Machine-learning estimates, not calculations

When ScPd₃(100) (Pm3̄m)/Ti₂AlC(0001) (P6₃/mmc) is calculated with ML-r2SCAN+rVV10, the interface separation energy is 4.52 J/m2.
When MgPd(100) (Pm3̄m)/NbB(010) (Cmcm) is calculated with ML-r2SCAN+rVV10, the interface separation energy is 4.87 J/m2.
When TbMg(100) (Pm3̄m)/NaBr(110) (Fm3̄m) is calculated with ML-r2SCAN+rVV10 (remark: this method failed a lab check: work of separation), the interface separation energy is 0.79 J/m2.
We ran ML-r2SCAN+rVV10 on Sr₃BiN(100) (Pm3̄m)/ZrO₂(100) (Pca2₁) and found that its interface separation energy is 1.74 J/m2.
We ran ML-r2SCAN+rVV10 on Pa-3 PtP2(110) on F-43m SiGe(110) and found that its interface separation energy is 2.53 J/m2.
We ran ML-r2SCAN+rVV10 on Ce(111) on ZnAl₂O₄(001) (spinel structure) (remark: this method failed a lab check: a work of adhesion's change between two substrates) and found that its work of interfacial separation per unit area is 1.9 J/m2.
We ran ML-r2SCAN+rVV10 on P63/mmc Mg(10-10) on P63/mmc Zr(10-11) and found that its interface separation energy is 2.21 J/m2.
When CaSe(100) (Fm3̄m)/BaAgP(101̄0) (P6₃/mmc) is calculated with ML-r2SCAN+rVV10, the interface separation energy is 0.46 J/m2.
We ran ML-r2SCAN+rVV10 on MgCu₂(100) (Fd3̄m)/Hf₃Si₂(110) (P4/mbm) and found that its interface separation energy is 3.35 J/m2.
We ran ML-r2SCAN+rVV10 on Pd(001) on V-terminated VB₂(0001) (aluminium diboride structure) (remark: this method has passed no lab check, and failed one on pairs that react) and found that its work of interfacial separation per unit area is 5.62 J/m2.
We ran ML-r2SCAN+rVV10 on Ag₂O₃(010) (Fdd2)/NaCl(100) (Fm3̄m) and found that its interface separation energy is 0.69 J/m2.
We ran ML-r2SCAN+rVV10 on VH₂(110) (Fm3̄m)/TiSi(110) (Pnma) and found that its interface separation energy is 2.77 J/m2.
When Ca(100) (Fm3̄m)/Ir(110) (Fm3̄m) is calculated with ML-r2SCAN+rVV10, the interface separation energy is 3.61 J/m2.
We ran ML-r2SCAN+rVV10 on TiB₂(101̄2) (P6/mmm)/NiSi(111) (Pnma) and found that its interface separation energy is 4.21 J/m2.
When ScAl₃(110) (Pm3̄m)/ZnGa₂O₄(110) (Fd3̄m) is calculated with ML-r2SCAN+rVV10 (remark: this method failed a lab check: work of separation), the interface separation energy is 2.6 J/m2.
When CuAu₃(100) (Pm3̄m)/RbTbSe₂(101̄1) (R3̄m) is calculated with ML-r2SCAN+rVV10 (remark: this method failed a lab check: work of separation), the interface separation energy is 0.85 J/m2.
We ran ML-r2SCAN+rVV10 on CuGaS₂(101) (I4̄2d)/AlP(110) (F4̄3m) and found that its interface separation energy is 0.9 J/m2.
When Ba₄As₂O(001) (I4/mmm)/Cu₂CdSnS₄(001) (I4̄2m) is calculated with ML-r2SCAN+rVV10, the interface separation energy is 0.84 J/m2.
When Bi₂Ru₂O₇(110) (Fd3̄m)/GeTe(112̄0) (R3m) is calculated with ML-r2SCAN+rVV10 (remark: this method failed a lab check: work of separation), the interface separation energy is 0.93 J/m2.
We ran ML-r2SCAN+rVV10 on Sr₂GeSe₄(100) (Ama2)/Mg₂Si(110) (Fm3̄m) and found that its interface separation energy is 0.81 J/m2.
We ran ML-r2SCAN+rVV10 on KTaO₃(110) (Pm3̄m)/MgAl₂O₄(110) (Fd3̄m) and found that its interface separation energy is 2.68 J/m2.
We ran ML-r2SCAN+rVV10 on Hf₃Te₂(001) (I4/mmm)/RuAl(111) (Pm3̄m) and found that its interface separation energy is 1.95 J/m2.
When VNi₃(112) (I4/mmm)/SnO₂(100) (P4₂/mnm) is calculated with ML-r2SCAN+rVV10 (remark: this method failed a lab check: work of separation), the interface separation energy is 2.95 J/m2.
We ran ML-r2SCAN+rVV10 on Hf(101̄1) (P6₃/mmc)/NbP(101) (I4₁md) and found that its interface separation energy is 5.18 J/m2.